OK so CoSi0.82Ge0.18 has an ML-estimated phonon thermal conductivity of 6.2 W/(m K).

OK so TaNi0.95Cu0.05Si has an ML-estimated phonon thermal conductivity of 10 W/(m K).